Approximate values from a learned model for real and hypothetical materials:

Formula, Method, Remark, n-type Schottky barrier height [eV]
film of cubic V3Ge(110) on trigonal Li2CeN2(0001), ML-r2SCAN+rVV10 with HSE06 band edges, this method failed a lab check, 0.64
P63/mmc Ti2AlN(0001) on Fm-3m CaF2(110), ML-r2SCAN+rVV10 with HSE06 band edges, this method failed a lab check, 2.07
Fm-3m ThP(100) on Pnma SrSnO3(010), ML-r2SCAN+rVV10 with HSE06 band edges, this method failed a lab check, -0.28
film of cubic ZrMo2(110) on tetragonal AlGaAs2(112) [zincblende (110)], ML-r2SCAN+rVV10 with HSE06 band edges, this method failed a lab check, 0.80